Q: What does an ML model of a learned potential give for amorphous As22Se78?
A: The volumetric mass density is 4.18 g cm⁻³.

Task: estimate the ML model of a learned potential result for S-As-Si glass (23 at.% As and 13 at.% Si, balance S).
Answer: volumetric mass density 2.35 g cm⁻³